Compound; Space group; Functional; Spectral reflectance R(λ) at 450 nm [%]
ClRu₆Ta₅; P2/m, no. 10; ML-r2SCAN; 55
As₂Ir₅Y₂; P4/mmm, no. 123; ML-r2SCAN; 54
LaRu2ZnSn; P4/nmm; ML-r2SCAN; 53
Bi₃GaRh₃; Cmcm, no. 63; ML-r2SCAN; 50
Ba₃Pd₃Zn₂; Cmcm, no. 63; ML-r2SCAN; 45
CuFe₄Zn; F4̄3m, no. 216; ML-r2SCAN; 54
Al₉Au₂Sr₃; Immm, no. 71; ML-r2SCAN; 60
TiPtGe; Pnma; ML-r2SCAN; 49
Ga₂Li₃Pt₃; P4₂/nnm, no. 134; ML-r2SCAN; 53
Ni₆RhW₂; C2/m, no. 12; ML-r2SCAN; 63
PRuW; Pnma, no. 62; ML-r2SCAN; 54
Ag₅CaMg₃ScSr₄; C2, no. 5; ML-r2SCAN; 62